MgHgSi2P4 (I-4) by ML-r2SCAN+rVV10 -> Tr(κ_L)/3 of the isotopically pure material at 300 K (BTE, r2SCAN functional) 6.7 W m-1 K-1
orthorhombic RaNdO(GaO3) (Pnma, #62), at 300 kelvin by ML-r2SCAN -> lattice thermal conductivity without isotope scattering 2.64 W m-1 K-1
La2CuAlSe5 (Cmc21), at 300 K by ML-r2SCAN -> lattice thermal conductivity without isotope scattering 1.40 W m-1 K-1
tetragonal PtInTaO6 (P42nm, #102), at 300 kelvin by ML-r2SCAN -> lattice thermal conductivity without isotope scattering 16.6 W m-1 K-1
tetragonal Cs2LaMn2AgF12 (P42/mnm, #136), at 300 kelvin by ML-r2SCAN+U -> lattice thermal conductivity without isotope scattering 0.71 W m-1 K-1
rhombohedral ScNbN2 (R3m, #160), at 300 kelvin by ML-r2SCAN -> lattice thermal conductivity without isotope scattering 73 W m-1 K-1
monoclinic Ge2Te5 (C2/m, #12), at 300 kelvin by ML-r2SCAN+rVV10 -> lattice thermal conductivity without isotope scattering 1.25 W m-1 K-1
ScGeS3 (P-31m), at 300 K by ML-r2SCAN+rVV10 -> lattice thermal conductivity without isotope scattering 9.5 W m-1 K-1
trigonal LaGeCN (P3m1, #156), at 300 kelvin by ML-r2SCAN -> lattice thermal conductivity without isotope scattering 7.8 W m-1 K-1
tetragonal ordered Mg0.5Zn0.5F2 (I-4m2, #119), at 300 kelvin by ML-r2SCAN -> lattice thermal conductivity without isotope scattering 8.5 W m-1 K-1
rhombohedral CaGe(BO3)2 (R-3, #148), at 300 kelvin by ML-r2SCAN -> lattice thermal conductivity without isotope scattering 13.5 W m-1 K-1
orthorhombic Ga4PbO7 (Pmn21, #31), at 300 kelvin by ML-r2SCAN -> lattice thermal conductivity without isotope scattering 2.02 W m-1 K-1
rhombohedral ordered MgSe0.5S0.5 (R3m, #160) by ML-r2SCAN -> Tr(κ_L)/3 of the isotopically pure material at 300 K (BTE, r2SCAN functional) 21.0 W m-1 K-1
LuInO3 (Ibca), temperature: 300 by ML-r2SCAN -> Tr(κ_L)/3 of the isotopically pure material at 300 K (BTE, r2SCAN functional) 10.2 W m-1 K-1
tetragonal ordered Cd0.75Zn0.25Te (I-42m, #121) by ML-r2SCAN+rVV10 -> Tr(κ_L)/3 of the isotopically pure material at 300 K (BTE, r2SCAN functional) 4.3 W m-1 K-1
triclinic Ba2Ca2P3 (P-1, #2) by ML-r2SCAN -> Tr(κ_L)/3 of the isotopically pure material at 300 K (BTE, r2SCAN functional) 1.70 W m-1 K-1
trigonal Mg3AsP (P3m1, #156), temperature: 300 by ML-r2SCAN+rVV10 -> Tr(κ_L)/3 of the isotopically pure material at 300 K (BTE, r2SCAN functional) 1.93 W m-1 K-1
orthorhombic Ba2CaBi2 (Pnma, #62), temperature: 300 by ML-r2SCAN -> Tr(κ_L)/3 of the isotopically pure material at 300 K (BTE, r2SCAN functional) 0.48 W m-1 K-1
ZnBe15O16 (P-4m2), temperature: 300 by ML-r2SCAN+D4 -> Tr(κ_L)/3 of the isotopically pure material at 300 K (BTE, r2SCAN functional) 105 W m-1 K-1
tetragonal Be3Ga6TeS13 (P4/mmm, #123), at 300 kelvin by ML-r2SCAN+rVV10 -> lattice thermal conductivity without isotope scattering 4.7 W m-1 K-1
monoclinic KAgZrS3 (P21/m, #11), at 300 kelvin by ML-r2SCAN -> lattice thermal conductivity without isotope scattering 1.23 W m-1 K-1
rhombohedral Ba3HAsO6 (R-3c, #167), at 300 kelvin by ML-r2SCAN -> lattice thermal conductivity without isotope scattering 2.85 W m-1 K-1
tetragonal Be5S4O (I-4m2, #119), temperature: 300 by ML-r2SCAN+rVV10 -> Tr(κ_L)/3 of the isotopically pure material at 300 K (BTE, r2SCAN functional) 82 W m-1 K-1
BaMn2As2 (P-3m1), at 300 K by ML-r2SCAN -> lattice thermal conductivity without isotope scattering 6.1 W m-1 K-1